Q: What does ML-r2SCAN+rVV10 give for In₄HfSe₂S₆ (R3m)?
A: The compression modulus is 55 GPa.

Q: What does ML-DFT (r2SCAN) give for ScRhIrGa (Pmmm)?
A: The compression modulus is 196 GPa.